a-SiC6.75N0.583 (2.709 g/cm3) | ML-r2SCAN+rVV10 (remark: a learned potential made the glass) | elastic modulus 330 GPa
(100) tetragonal Sc4YSe3S3 surface in P4/mmm | ML-DFT-r2SCAN | surface energy per unit area 0.52 J m-2
a-Si–Ba–Al–In–O (21.7 at.% Si, 5.9 at.% Ba, 5.2 at.% Al, 4.1 at.% In and 63.2 at.% O) | ML-r2SCAN+rVV10 (remark: a learned potential made the glass) | dens. 3.42 g/cm³
BaNdCdPSe2 in Cmcm | ML-DFT-HSE06 (remark: 4f levels left out) | estimated E_gap 1.53 eV
LaNi3/SiGe(100) | ML-r2SCAN with HSE06 band edges (remark: this method failed a lab check) | electron barrier height 0.45 eV
(100) monoclinic calcium metagermanate surface in C2/m | ML-DFT-PBEsol | ionization energy 6.56 eV
tetragonal cobalt cadmium sulfide (Co5CdS) in P4/mmm | ML-DFT-r2SCAN | compression modulus 143 GPa
hexagonal elemental ruthenium in P63/mmc, copper dissolved at low concentration | ML-DFT-r2SCAN | ΔH_sol (elemental solute reference) 0.90 eV